# Predictions of a model fitted to DFT for possibly hypothetical materials

compound & symmetry & theory & result \\
\hline
GdMnRu2 & P4/mmm & ML-r²SCAN & unscreened free-electron (Drude) plasma energy 5.11 eV \\
Pd$_5$TiAu$_6$ intermetallic & Cmmm & ML-r²SCAN & elastic stiffness constant C$_{44}$ 64.1 GPa \\
Ta2Fe4Ir5Os4Rh5 & P63/mmc & ML-r²SCAN & interband imaginary permittivity ε″ at 1.25 eV 50.2 \\
dysprosium palladium germanide DyPdGe & P4/nmm & ML-r²SCAN & B/G ratio 2.38 \\
magnesium copper antimonide MgCu$_3$Sb$_3$ & P6$_3$/m & ML-r²SCAN & average imaginary part of the interband relative permittivity (800–2500 nm) 43.9 \\
Mg$_2$Zn$_6$FeRh$_9$ intermetallic & Fmmm & ML-r²SCAN & d ln M/d ln V 0.51 \\
Cu6VF12 & R-3 & ML-r²SCAN & elastic stiffness constant C$_{44}$ 11.4 GPa \\
B1 Ir13 Ti15 Zn3 & Cmmm & ML-r²SCAN & largest magnetic moment from the spin density integrated over an atomic sphere 0.47 Bohr magnetons \\
yttrium tin germanide Y$_5$SnGe$_2$ & P-1 & ML-r²SCAN & min. plasma freq. 1.36 eV \\
MgRuGa$_2$ intermetallic & Fm-3m & ML-r²SCAN & elastic stiffness constant C$_{11}$ 140 GPa \\
manganese titanium oxide MnTi$_3$O$_8$ & P6$_3$mc & ML-r2SCAN+U & estimated V(dE_g/dV) -3.66 eV \\
BaPdPtAl$_5$ intermetallic & Imm2 & ML-r²SCAN & average imaginary part of the interband relative permittivity (800–2500 nm) 33.7 \\